Estimates for ideal, clean interfaces

Calculations on Fm-3m Rh(100)/Pm-3m ZrRu(100) with ML-r²SCAN+rVV10 yield a separation work of 5.53 J/m^2. Calculations on P4132 Ta3Al2C(110) on P4132 Nb3Al2C(110) with ML-r²SCAN+rVV10 yield a separation work of 6.04 J/m^2. Calculations on Pm-3m VTc(110)/P6/mmm YGa2(0001) with ML-r²SCAN+rVV10 yield a separation work of 3.44 J/m^2. With ML-r²SCAN+rVV10, we obtain for Im-3m V(110)/R-3m TlErS2(0001) (remark: this method failed a lab check: work of separation) a separation work of 0.95 J/m^2. Calculations on Pm-3m CsBr(110)/Cc Cu2SiS3(010) with ML-r²SCAN+rVV10 yield a separation work of 0.33 J/m^2. Calculations on the CuZn(110)/TeO2(101) interface with ML-r²SCAN+rVV10 (remark: this method failed a lab check: a work of adhesion's change between two substrates) yield an ideal work of separation (W_sep) of 0.72 J/m^2. With ML-r²SCAN+rVV10, we obtain for I4/m Nb5Se4(100)/Pnma NiSi(001) a separation work of 1.46 J/m^2. With ML-r²SCAN+rVV10, we obtain for Fm-3m HoAs(100)/P-31m Ta2N(11-2-1) a separation work of 2.22 J/m^2. Calculations on Fm-3m Al(100)/C2/c Li3TaO4(001) with ML-r²SCAN+rVV10 (remark: this method failed a lab check: work of separation) yield a separation work of 0.65 J/m^2. With ML-r²SCAN+rVV10, we obtain for Fm-3m BaO(100)/Fm-3m NaF(100) a separation work of 0.35 J/m^2. Calculations on P-4m2 InGaP2(001) [zincblende (100)] on Immm K2PtS2(001) with ML-r²SCAN+rVV10 yield a separation work of 0.35 J/m^2. With ML-r²SCAN+rVV10, we obtain for Fm-3m VH2(111)/F-43m CuI(111)A (remark: this method failed a lab check: work of separation) a separation work of 0.45 J/m^2. Calculations on Pnma Ru2Si(100)/P-6m2 WN(10-10) with ML-r²SCAN+rVV10 yield a separation work of 2.81 J/m^2. Calculations on Pm-3m Ti3AlN(110)/Pm-3m Ca3BiN(110) with ML-r²SCAN+rVV10 (remark: this method failed a lab check: work of separation) yield a separation work of 1.99 J/m^2. With ML-r²SCAN+rVV10, we obtain for P6_3/mmc Hf(10-10)/Pmn2_1 AgCu2PS4(110) (remark: this method failed a lab check: work of separation) a separation work of 2.78 J/m^2. Calculations on the CuZn(110)/Sb2O3(100) interface with ML-r²SCAN+rVV10 (remark: this method failed a lab check: a work of adhesion's change between two substrates) yield an ideal work of separation (W_sep) of 0.28 J/m^2.